Learned estimates of DFT results for known or invented materials:

monoclinic Be2Al6O11 [P2_1, #4], temp. 300 K | ML-r²SCAN | κL (isotopically pure) 23.0 W/(m·K)
cubic Ge(100) covered by orthorhombic Cs2S3(010) | ML-r2SCAN+rVV10 with HSE06 band edges | valence band offset (Cs2S3 relative to Ge) -1.57 eV
hexagonal CdTe [P6_3mc, #186] | ML-r²SCAN (remark: without LO-TO splitting) | highest phonon wavenumber at q = 0 (without LO–TO splitting) 148 cm^-1
a-La39.6Mg8.7O18.6N33.1 | ML-r2SCAN with HSE06's shift (remark: a learned potential made the glass; this method failed a lab check) | estimated band gap energy by the Tauc method 2.51 eV